Estimates, from a fitted model

Columns: ML-estimated highest phonon frequency [cm^-1]; ML-estimated average volume per atom [Å³]; ML-estimated Debye θ [K]
Mg9Na12P10, 330 21.9 426
Na2LiMn(CN)6, 2100 15.58 281
ScBr3, 280 30.5 165
GdBiRh [F-43m], 170 22.9 194
Mn2BeAs2, 460 17.09 323
BiAl3O6, 940 11.82 483
H2Ti6S13, 1100 18.70 322
LaGa3Dy4O12, 730 13.58 433
KFeSi2O6, 1100 13.14 497
SiAsO4, 1000 12.99 433
BaMn2As1.8V0.2S8, 460 23.5 242
SrGa2SnF10, 620 14.10 277
HReO4, 1900 13.43 215
Ni2ScSb0.99As0.01O6, 720 10.75 570
NiH4Zn2(ClO2)2, 2700 11.73 340
Bi2SeO6, 860 14.01 284